hexagonal RhRuSb₂ (P-6m2, #187) by ML-r²SCAN, quasi-harmonic to first order → average linear CTE at 300 K (r2SCAN) 9.1 ppm/K
Zn₀.₅Mg₀.₅S₀.₆₂₅Se₀.₃₇₅–GaAs heterointerface, pseudomorphic on In₀.₃₁₂₅Ga₀.₆₈₇₅P(110) by ML-HSE06 with spin–orbit coupling (remark: this method failed a lab check) → ΔEv (first layer relative to the second layer) -1.83 eV
triclinic Ba₂RaH₇F₁₁ (P1, #1) by ML-DFT (r2SCAN) → electron band mass 0.56 m_0
monoclinic Mn₃Se₄(101) surface (C2/m, #12) by ML-DFT (r2SCAN) → E_surf 0.37 J m-2
Rb2Yb2TiGa2H14 (P-1) by ML-DFT (r2SCAN) → formation energy from the elements -0.38 eV atom⁻¹
film of ZrOs on ZnS(110) by ML-DFT (r2SCAN) → interface energy E_int 0.36 J m-2
GeSe(100) covered by ScPt(110), coincidence cell 3 by ML-r²SCAN+rVV10 (remark: this method failed a lab check) → work of interfacial separation 1.41 J m-2
cubic CaAg₂In (Fm-3m, #225) by ML-DFT (r2SCAN) → ρ(300 K) 17.3 μΩ cm
monoclinic Al₃ZnHRh₂O₉ (P2₁, #4) by ML-r²SCAN+D4 → formation energy from the elements -2.18 eV atom⁻¹
tetragonal Sc₂VCu₉ (P4/mmm, #123) by ML-DFT (r2SCAN) → formation energy from the elements -0.09 eV atom⁻¹
ZrIr2Al5 (I4/mmm) by ML-DFT (r2SCAN) → bulk modulus 159 GPa
Na(110)/BN(110) (zinc blende structure) interface by ML-r²SCAN+rVV10 (remark: this method failed a lab check) → work of separation (WoS) 0.53 J m-2